Surrogate-model predictions

ML-estimated r2SCAN+rVV10 gives orthorhombic AuSn₄ (001) with a hexagonal SrAg₅ (10-10) overlayer a work of separation of 1.44 J/m².